Provenance: each value below was estimated by a machine-learned model emulating the named method, and none was calculated or measured. Some random noise has been added.

In the case of the nearest-neighbour configuration of the Sn-on-C substitution and the Mn interstitial in diamond, the pair dissociation energy (energy needed to split the neutral pair into isolated neutral defects) from ML-HSE06 is 1.12 eV.
At the ML-HSE06 level, the total vacancy-dopant binding energy for a cluster of two Si and two Se substituted next to a vacancy in germanium (remark: all defects neutral) is 4.5 eV.
For a single SeBV defect in Ge (Fd-3m) (remark: all defects neutral), the ML-HSE06 total vacancy-dopant binding energy is 2.36 eV.
If ML-r2SCAN is used for Be(0001) in contact with Mo-ended MoB2(0001) (rhombohedral MoB2 structure) across an interface containing 11.2 atoms of N per square nanometre (remark: not checked against measurements), the resulting relaxed separation work is 3.0 J/m2.
In the ML-r2SCAN description of Cd(0001)/ZrO2(111) (baddeleyite structure) with O at a dose of 1.3e15 cm^-2 between film and substrate (remark: not checked against measurements), the work of separation is 0.06 J/m2.
With exchange and correlation described by ML-r2SCAN, the relaxed work of separation (cost per unit area of detaching the film, with the impurity on the more favourable face) for the Ag(001)-on-Mo2N(001) (anti-anatase structure) interface carrying an amount of Cl equivalent to 1.00 ML (remark: not checked against measurements) is 1.6 J/m².
